Surrogate-model predictions

With estimated HSE06, we obtain for a pair made of the Ni interstitial and Y on the Hf site in monoclinic hafnium oxide (P2$_1$/c, monoclinic) (remark: shallow levels aren't counted) a transition level above valence band (+2/+1) of 1.31 eV.

With surrogate HSE06, we obtain for a pair made of Ti on the Si site and In on the Si site in 4H-silicon carbide a binding energy (positive if they attract) (In_Si(0) + Ti_Si(0) → In_Si–Ti_Si(0)) of 0.04 eV.

Calculations on a pair made of Re on the Zr site and La on the Zr site in monoclinic zirconia (P2$_1$/c, monoclinic) with ML-predicted HSE06 yield a binding energy (positive if they attract) (between neutral defects) of 3.36 eV.

With ML-HSE06, we obtain for a pair made of a Zn substitutional and a Sb substitutional in silicon a binding energy (positive if they attract) (between neutral defects) of 1.69 eV.